Estimates only: a machine-learned model predicted what each named method would give, and no value below is a calculation or measurement. Some random noise has been added.

Estimated r²SCAN impurity-modified work of separation for the Sn(100)-on-TaSi2(10-11) (C40 structure) interface carrying 8.1e14 chromium atoms per square centimetre (remark: not checked against measurements): 2.0 J/m^2.
Going by estimated r²SCAN, the work of separation after relaxation for the Cu(111)/B2O3(01-11) (trigonal boria structure) stack with sulfur at a dose of 1.2e15 cm^-2 between the layers (remark: not checked against measurements) should be 0.1 J/m^2.
Our estimated r²SCAN estimate of the minimum segregation energy (interface minus semiconductor interior, at the most favourable site) for interstitial titanium at the interface between CoSi2 and SiGe(001) (remark: an idealized interface) is -3.3 eV.
The estimated r²SCAN functional places the relaxed work of separation for a film of W(110) on AlF3(01-12) (rhombohedral trifluoride structure) with boron at a dose of 4.2e14 cm^-2 at the interface (remark: not checked against measurements) at 0.3 J/m^2.
Within the estimated r²SCAN approximation, the work of separation for an interface holding a sheet density of 1.1e15 carbon atoms per cm² between Ag(111) and Ta-ended TaN(10-11) (tungsten carbide structure) (remark: not checked against measurements) takes the value about 1.44 J/m^2.
At the estimated r2SCAN+rVV10 level, the relaxed interfacial work of separation for Cu(111) on MgF2(110) (rutile structure) with 10.1 atoms of sulfur per square nanometre trapped beneath the film (remark: this method failed a lab check: a work of adhesion's change between two substrates) is about 0.3 J/m^2.
In the case of the Cu-Fe pair (Cu_Ge–Feᵢ) in diamond-cubic Ge, the pair binding energy (positive means attraction) for neutral defects from estimated HSE06 is 1.4 eV.
For the Al interstitial neighboring the Hf interstitial in α-Ge, the estimated HSE06 binding energy E_b (neutral defects, energy released on pairing) is 1.5 eV.
What does estimated r²SCAN give for the interface segregation energy (referenced to the dopant inside the semiconductor, negative if the best interface site attracts it) of boron on a host lattice site at the junction of Ni2Ga3 and Si(110) (remark: an idealized interface)? about -0.7 eV.
Here the relaxed separation work for the Zn(0001)/Al2O3(0001) (corundum structure) stack with 8.9 chlorine atoms per square nanometre between the layers (remark: this method failed a lab check: a work of adhesion's change between two substrates) is given by estimated r2SCAN+rVV10 as about 0.7 J/m^2.
Result for a selenium–fluorine defect pair (Se_As–F_As) in cubic boron arsenide, estimated HSE06 level, Eb for neutral defects (> 0 is attractive): 1.0 eV.
The estimated HSE06 data give the E_b (> 0 is attractive) for neutral defects for a Sc–O defect pair (Sc_{Ca}–O_{i}) in fluorite calcium difluoride as 5.56 eV.
The estimated HSE06 value of the binding energy (energy released when two neutral defects form a neutral pair) for oxygen at a site normally held by Se immediately neighbouring an added sulfur atom on top of the layer in ML MoSe2 is 0.3 eV.
In the case of the lithium interstitial at the Lu3Si5/Ge(110) interface (remark: an idealized interface), the dopant segregation energy (best interface site relative to the semiconductor interior, negative if the interface is preferred) from estimated r²SCAN is -0.3 eV.
When interstitial hafnium at an interface site in the Ti (hcp)/Si(110) stack (remark: an idealized interface) is treated with estimated r²SCAN, the segregation energy (final minus initial energy as the dopant leaves the semiconductor interior for the best interface site) is about -2.6 eV.
System: interstitial palladium at an interface site in the WSi2/Ge(001) stack (remark: an idealized interface); functional: estimated r²SCAN; bulk-to-interface segregation energy: -1.55 eV.
Note on a monovacancy with two C and one N substituted in its first shell in diamond-cubic Ge (Fd-3m) (remark: all defects neutral): cumulative binding energy with estimated HSE06 is about 2.17 eV.
Applied to the Ni–Fe complex (Ni_Si–Fe_i) in Si, estimated HSE06 gives the Eb (neutral defects, positive if bound) as 2.1 eV.
